Estimated by a model fitted to DFT

{"compound": "4H-SiC", "space_group": "P63mc", "system": "Zr on the C sublattice and substitutional Lu on the Si site side by side", "method": "ML-HSE06", "remark": "shallow levels aren't counted", "0/-1 level below the conduction band minimum [eV]": 0.96}
{"compound": "monoclinic HfO2", "system": "Cu occupying one Hf site next to S substituting for O", "method": "estimated HSE06", "remark": "shallow levels aren't counted", "+5/+3 transition level relative to the CBM (downward) [eV]": 4.62}
{"compound": "HfZrO4", "space_group": "Pc", "system": "interstitial Be atom immediately neighbouring the Ti-on-Zr substitution, an ordered alloy", "method": "ML-predicted HSE06", "remark": "shallow levels aren't counted", "transition level below conduction band (+2/+1) [eV]": 2.3}
{"compound": "silicon", "system": "1NN complex of an extra Fe atom between lattice sites with one Li atom in an interstitial position", "method": "surrogate HSE06", "remark": "shallow levels aren't counted", "+2/+1 level below the conduction band minimum [eV]": 0.83}
{"compound": "tetragonal SrTiO3", "system": "Mn_Ti-C_i complex", "method": "ML-HSE06", "remark": "shallow levels aren't counted", "charge transition level (+5/+4) below the conduction band minimum [eV]": 2.65}
{"compound": "hexagonal La2O3", "space_group": "P-3m1", "system": "substitutional Lu on the La sublattice next to a Zn atom occupying a La site", "method": "estimated HSE06", "remark": "shallow levels aren't counted", "CBM-referenced depth of ε(+1/0) [eV]": 4.49}
{"compound": "diamond", "system": "nearest-neighbor pair of a Cl interstitial and an Al_C substitution", "method": "surrogate HSE06", "remark": "shallow levels aren't counted", "CBM-referenced depth of ε(+2/+1) [eV]": 5.16}
{"compound": "rutile SnO2", "system": "vacancy of O next to interstitial Co", "method": "surrogate HSE06", "remark": "shallow levels aren't counted", "energy of the +5/+4 transition below the conduction band bottom [eV]": 2.79}
{"compound": "litharge-type SnO", "system": "Lu on Sn's site next to a vacancy of O", "method": "ML-HSE06", "remark": "shallow levels aren't counted", "distance of the +1/-1 level below the conduction band [eV]": 0.06}
{"compound": "gallium nitride", "system": "Zn incorporated on the Ga sublattice complexed with a vanadium interstitial", "method": "ML-predicted HSE06", "remark": "shallow levels aren't counted", "charge-state transition level (2+/1+) under the CBM [eV]": 1.31}
{"compound": "bulk 2H-WSe2", "system": "In at a W site next to P at a Se site", "method": "ML-predicted HSE06", "remark": "shallow levels aren't counted", "0/-1 transition level relative to the CBM (downward) [eV]": 1.09}
{"compound": "cubic GaAs", "system": "1NN complex of the Br_As substitutional defect with Si substituting for As", "method": "estimated HSE06", "remark": "shallow levels aren't counted", "+1/-1 thermodynamic level below the CBM [eV]": 0.09}